Estimates for ideal, clean interfaces

* LaCuO2(01-12) covered by RbI(100): surrogate r²SCAN+rVV10 work of separation per unit area 0.37 J m-2
* SiS2(010) covered by Bi2O3(10-1): surrogate r²SCAN+rVV10 work of separation per unit area 0.2 J m-2
* Pm-3m Ni3Si(110) on Fm-3m Cs2GeF6(110): surrogate r²SCAN+rVV10 (remark: this method failed a lab check: work of separation) work of separation per unit area 0.57 J m-2
* Fd-3m HfW2(100) on P6/mmm LaGa2(0001): surrogate r²SCAN+rVV10 work of separation per unit area 3.86 J m-2
* Ca(001) on TiO2-ended SrTiO3(001) (cubic perovskite structure): surrogate r²SCAN+rVV10 (remark: this method failed a lab check: a work of adhesion's change between two substrates) interface separation energy 2.65 J m-2
* Pt2Ge3(100) covered by Ti2GaC(0001): surrogate r²SCAN+rVV10 work of separation per unit area 4.38 J m-2
* Bi2TeO6(110) covered by Mg4Nb2O9(0001): surrogate r²SCAN+rVV10 work of separation per unit area 1.47 J m-2
* BAs(100) covered by In(110): surrogate r²SCAN+rVV10 (remark: this method failed a lab check: work of separation) work of separation per unit area 1.86 J m-2
* BeSe(110) covered by TiPtGe(110): surrogate r²SCAN+rVV10 work of separation per unit area 1.12 J m-2
* Ca2Si(001) covered by Cu(100): surrogate r²SCAN+rVV10 (remark: this method failed a lab check: work of separation) work of separation per unit area 1.98 J m-2
* CsCuO(100) covered by Sc3InN(100): surrogate r²SCAN+rVV10 (remark: this method failed a lab check: work of separation) work of separation per unit area 1.41 J m-2
* C(110) (diamond structure)/CoAl(110) interface: surrogate r²SCAN+rVV10 (remark: this method failed its lab check) interface separation energy 4.72 J m-2
* I41/amd TbPO4(110) on I41/amd YPO4(110): surrogate r²SCAN+rVV10 work of separation per unit area 1.28 J m-2
* P63/mmc Ta3AlC2(0001) on I4/mmm La2O2Te(103): surrogate r²SCAN+rVV10 (remark: this method failed a lab check: work of separation) work of separation per unit area 1.72 J m-2
* P4/mmm MnIr(101) on Pnma SnSe(100): surrogate r²SCAN+rVV10 (remark: this method failed a lab check: work of separation) work of separation per unit area 1.58 J m-2
* Ag(111) covered by NbSi2(10-10): surrogate r²SCAN+rVV10 work of separation per unit area 2.14 J m-2